Estimated by a model fitted to DFT

NiS(11-20) deposited on NbIr(101) by ML-r2SCAN+rVV10 => ideal work of separation (W_sep) 3.1 J/m^2
P63/mmc Ru(10-10) on P-4m2 Si3Ge(110) [diamond structure (100)] by ML-r2SCAN+rVV10 (remark: this method failed a lab check: work of separation) => ideal work of separation (W_sep) 4.2 J/m^2